# Learned estimates of DFT results

Formula; Functional; Unrelaxed work of separation W_sep [J/m^2]
monolayer WSSe (S side down) on CoSi2(110); ML-r2SCAN+rVV10; 0.57
monolayer α-In2Se3 (tetrahedral In down) on Pb(100); ML-r2SCAN+rVV10; 0.28
monolayer BiOCl on Ti(0001); ML-r2SCAN+rVV10; 5.40
monolayer α-In₂Se₃ (octahedral In down) contacted by Rh(111); ML-r2SCAN+rVV10; 1.82
monolayer antimonene on Au(110); ML-r2SCAN+rVV10; 1.13
monolayer α-In2Se3 (octahedral In down) on NiSi2(111); ML-r2SCAN+rVV10; 0.80
monolayer GeSe on NiSi2(111); ML-r2SCAN+rVV10; 1.09
monolayer α-In2Se3 (octahedral In down) on Ca2N; ML-r2SCAN+rVV10; 2.81
monolayer ZrS₃ contacted by Cd(0001); ML-r2SCAN+rVV10; 0.46
monolayer ZrSe₂ contacted by Tl(0001); ML-r2SCAN+rVV10; 0.62
monolayer Sb2Te3 on Pd(111); ML-r2SCAN+rVV10; 1.89
monolayer GaTe contacted by Co(10-10); ML-r2SCAN+rVV10; 1.02